Surrogate-model predictions

Q: What does ML-predicted r²SCAN+rVV10 give for BaPd(010) [Cmcm] on Ga(100) [Cmce]?
A: The work of separation is 1.3 J/m².

Task: estimate the ML-predicted r²SCAN+rVV10 result for Ni2Ge(001) [Pnma] on YGa2(0001) [P6/mmm].
Answer: work of separation 3.6 J/m²

Task: estimate the ML-predicted r²SCAN+rVV10 result for Mo5Si3(110) [I4/mcm] on Co2FeAl(110) [Fm-3m].
Answer: work of separation 4.1 J/m²

Q: What does ML-predicted r²SCAN+rVV10 give for ScRh3(100) [Pm-3m] on ScAlN2(010) [Pmc21] [wurtzite (10-10)] (remark: this method failed a lab check: work of separation)?
A: The work of separation is 2.8 J/m².

Q: What does ML-predicted r²SCAN+rVV10 give for UO3(100) [Pm-3m] on ZnAl2Te4(100) [I-4]?
A: The work of separation is 0.7 J/m².

Q: What does ML-predicted r²SCAN+rVV10 give for Ag(111) [Fm-3m] on GeTe(110) [Fm-3m] (remark: this method failed a lab check: work of separation)?
A: The work of separation is 1 J/m².

Task: estimate the ML-predicted r²SCAN+rVV10 result for Ni2B(101) with a Ga(010) overlayer (remark: this method has passed no lab check, and failed one on pairs that react).
Answer: work of separation 3.3 J/m²

Task: estimate the ML-predicted r²SCAN+rVV10 result for ZrPtGe(101) [Pnma] on NbSe2(0001) [P63/mmc].
Answer: work of separation 1.5 J/m²

Q: What does ML-predicted r²SCAN+rVV10 give for P63/mcm Zr5Ge3(10-10) on Fm-3m Co2MnAl(110)?
A: The work of separation is 3.7 J/m².

Q: What does ML-predicted r²SCAN+rVV10 give for Pnma SrCaSi(100) on P-3m1 Ba5Ta4O15(0001)?
A: The work of separation is 1.1 J/m².

Task: estimate the ML-predicted r²SCAN+rVV10 result for Ba2ZnBi2(010) [Ibam] on CsAuCl3(001) [I4/mmm].
Answer: work of separation 0.6 J/m²

Task: estimate the ML-predicted r²SCAN+rVV10 result for N-terminated Ti3AlN(001) with a Zn(0001) overlayer (remark: this method has passed no lab check, and failed one on pairs that react).
Answer: work of separation 1.9 J/m²

Task: estimate the ML-predicted r²SCAN+rVV10 result for Cr3Si(110) [Pm-3n] on ScPdSb(110) [F-43m] (remark: this method failed a lab check: work of separation).
Answer: work of separation 3.3 J/m²

Q: What does ML-predicted r²SCAN+rVV10 give for Pb(100) [Fm-3m] on BeS(110) [F-43m] (remark: this method failed a lab check: work of separation)?
A: The work of separation is 0.4 J/m².

Q: What does ML-predicted r²SCAN+rVV10 give for Ru2Si(010) [Pnma] on BaMgF4(010) [Cmc21] (remark: this method failed a lab check: work of separation)?
A: The work of separation is 0.5 J/m².

Task: estimate the ML-predicted r²SCAN+rVV10 result for CaCd2As2(0001) [P-3m1] on CdF2(111) [Fm-3m].
Answer: work of separation 0.5 J/m²

Q: What does ML-predicted r²SCAN+rVV10 give for Cu2SnTe3(101) [Imm2] on Nb(110) [Im-3m]?
A: The work of separation is 2.5 J/m².

Q: What does ML-predicted r²SCAN+rVV10 give for BaMoO3(111) [Pm-3m] on MnGa(001) [P4/mmm]?
A: The work of separation is 2.5 J/m².

Task: estimate the ML-predicted r²SCAN+rVV10 result for FeNi3(111) [Pm-3m] on Ti2AlN(0001) [P63/mmc].
Answer: work of separation 5.3 J/m²

Task: estimate the ML-predicted r²SCAN+rVV10 result for zinc blende-structured SiC(110) with a Nb(110) overlayer (remark: this method failed its lab check).
Answer: work of separation 3.9 J/m²

Task: estimate the ML-predicted r²SCAN+rVV10 result for Mo3B2(201) [P4/mbm] on Tm(10-11) [P63/mmc].
Answer: work of separation 3.8 J/m²

Q: What does ML-predicted r²SCAN+rVV10 give for Hf2S(0001) [P63/mmc] on Ba4Ta2O9(0001) [P63/m] (remark: this method failed a lab check: work of separation)?
A: The work of separation is 0.6 J/m².

Task: estimate the ML-predicted r²SCAN+rVV10 result for CdS(100) [F-43m] on CaCl2(010) [Pnnm].
Answer: work of separation 0.5 J/m²

Task: estimate the ML-predicted r²SCAN+rVV10 result for P4/mbm Ta3B2(111) on I4/mcm TlInTe2(110) (remark: this method failed a lab check: work of separation).
Answer: work of separation 2.5 J/m²

Task: estimate the ML-predicted r²SCAN+rVV10 result for Ca-terminated CaZrO3(010) with a Sc(0001) overlayer (remark: this method failed a lab check: a work of adhesion's change between two substrates).
Answer: work of separation 1.6 J/m²

Q: What does ML-predicted r²SCAN+rVV10 give for Cu(100) [Fm-3m] on Ba3GeO(010) [Pnma] (remark: this method failed a lab check: work of separation)?
A: The work of separation is 1 J/m².

Task: estimate the ML-predicted r²SCAN+rVV10 result for Sr-terminated SrSnO3(010) with a CuZn(110) overlayer (remark: this method failed a lab check: a work of adhesion's change between two substrates).
Answer: work of separation 0.8 J/m²

Q: What does ML-predicted r²SCAN+rVV10 give for Ta5B6(010) [Cmmm] on CuAu(101) [P4/mmm]?
A: The work of separation is 4 J/m².

Task: estimate the ML-predicted r²SCAN+rVV10 result for Nb4N5(001) [I4/m] on InBi(001) [P4/nmm].
Answer: work of separation 0.8 J/m²

Task: estimate the ML-predicted r²SCAN+rVV10 result for Fm-3m Al(100) on P-3m1 ThCu2P2(0001) (remark: this method failed a lab check: work of separation).
Answer: work of separation 1.5 J/m²

Task: estimate the ML-predicted r²SCAN+rVV10 result for TaMoN(001) [P4/nmm] on SiSe2(010) [Ibam] (remark: this method failed a lab check: work of separation).
Answer: work of separation 0.7 J/m²

Task: estimate the ML-predicted r²SCAN+rVV10 result for Pt2Ge(11-21) [P-62m] on Ta5Si3(101) [I4/mcm].
Answer: work of separation 4.3 J/m²